formula & theory & dens. [g/cm^3] \\
\hline
amorphous Al20.98Ta11.19Si2.1Ti0.7O65.03 & an ML model of a learned potential & 4.70 \\
amorphous Si66Sr19Al15 oxynitride with 21% N & an ML model of a learned potential & 2.97 \\
amorphous Mg64Si36 oxynitride with 24% N & an ML model of a learned potential & 2.84 \\
amorphous germanium-arsenic-antimony-selenium (20 at.% Ge, 27 at.% As, 15 at.% Sb and 38 at.% Se) & an ML model of a learned potential & 4.76 \\
amorphous germanium-silicon-selenium (26 at.% Ge, 12 at.% Si and 62 at.% Se) & an ML model of a learned potential & 3.91 \\
amorphous germanium-silicon-tellurium (8 at.% Ge, 21 at.% Si and 71 at.% Te) & an ML model of a learned potential & 4.64 \\
amorphous Al24.5Si8.7Sr6.3O60.5 & an ML model of a learned potential & 3.01 \\
amorphous Si26.3La4.7Ta2.7O66.3 & an ML model of a learned potential & 3.15 \\
amorphous germanium-silicon-antimony-tellurium-selenium (21 at.% Ge, 16 at.% Si, 14 at.% Sb, 19 at.% Te and 30 at.% Se) & an ML model of a learned potential & 4.48 \\
amorphous germanium-tellurium-selenium-sulfur (17 at.% Ge, 15 at.% Te, 18 at.% Se and 50 at.% S) & an ML model of a learned potential & 3.35 \\
amorphous Si30.1Al2.5Ti2.5O57.2N7.8 & an ML model of a learned potential & 2.38 \\
amorphous 80.4SiO$_2$-8.7Ta$_2$O$_5$-10.9MgO (mol%) & an ML model of a learned potential & 3.09 \\
amorphous Ga61Ge4Se35 & an ML model of a learned potential & 4.72 \\
amorphous germanium-tellurium-selenium (33 at.% Ge, 14 at.% Te and 53 at.% Se) & an ML model of a learned potential & 4.32 \\
amorphous Si25.6Sr15O45.7N13.7 & an ML model of a learned potential & 3.38 \\
amorphous germanium-arsenic-sulfur (29 at.% Ge, 18 at.% As and 53 at.% S) & an ML model of a learned potential & 3.16 \\
amorphous Si22.9La9.6Al7.6O35.9N23.9 & an ML model of a learned potential & 3.89 \\
amorphous Al21.4Si15.5O63.1 & an ML model of a learned potential & 2.56 \\
amorphous gallium-silicon-tellurium (17 at.% Ga, 12 at.% Si and 71 at.% Te) & an ML model of a learned potential & 4.95 \\
amorphous Al17.9Si10.1Sc6.4Ti3O62.6 & an ML model of a learned potential & 2.86 \\
amorphous Sr33.4Al15O42.8N8.8 & an ML model of a learned potential & 4.02 \\
amorphous germanium-arsenic-selenium (21 at.% Ge, 70 at.% As and 9 at.% Se) & an ML model of a learned potential & 4.67 \\
amorphous germanium-antimony-sulfur (8 at.% Ge, 28 at.% Sb and 64 at.% S) & an ML model of a learned potential & 3.59 \\
amorphous Sr73Al19Si8 oxide & an ML model of a learned potential & 4.05 \\
amorphous gallium-germanium-selenium (24 at.% Ga, 52 at.% Ge and 24 at.% Se) & an ML model of a learned potential & 4.79 \\
amorphous Si72Mg28 oxynitride with 32% N & an ML model of a learned potential & 2.68 \\
amorphous Al55Ta36Y9 oxynitride with 40% N & an ML model of a learned potential & 5.58 \\
amorphous Si31.5Y3.9O56.2N8.4 & an ML model of a learned potential & 2.64 \\
amorphous Ge42Si9S28Te21 & an ML model of a learned potential & 4.02 \\
amorphous Al18.4Y10.9Ta4.5Si3.7O62.5 & an ML model of a learned potential & 4.39 \\
amorphous germanium-arsenic-antimony-selenium (10 at.% Ge, 10 at.% As, 7 at.% Sb and 73 at.% Se) & an ML model of a learned potential & 4.30 \\
amorphous germanium-silicon-arsenic-tellurium-selenium (20 at.% Ge, 12 at.% Si, 28 at.% As, 10 at.% Te and 30 at.% Se) & an ML model of a learned potential & 4.32 \\